Estimated by a model fitted to DFT

Task: estimate the surrogate r2SCAN+rVV10 result for Hf(0001) [P6_3/mmc] on a K2Te(111) [Fm-3m] substrate (remark: this method failed a lab check: work of separation).
Answer: work of separation (WoS) 0.66 J m-2